Estimates, from a fitted model

compound | ML-estimated bandgap [eV]
Sm(AgS)3, 1.8
In0.26As0.134Sb0.866Ga0.74, 0.52
LaPdBi intermetallic, 0.08
As1 Ir1 Na1 O5, 1.1
Br7FeHg2, 2.3
potassium sodium scandium telluride K0.1Na0.9ScTe2, 1.4
Sm3Nb3Cr2O18, 2.6
hafnium ruthenium oxide Hf0.98Ru0.02O2, 5.0
Ag1 Bi1 Ge1 S4, 1.6
AlP0.94Sb0.06, 2.2
vanadium silver telluride VAgTe2, 0.14
Ca2 H2 O11 S2 Zn2, 6.2
Bi2 Fe1 O6 S1 (R3c, rhombohedral), 2.2
La1.4Sc0.6ZnPdO6, 1.8
Sb2W0.5S0.5O6, 3.1
Fe2Si0.95Sn0.05Se4, 0.74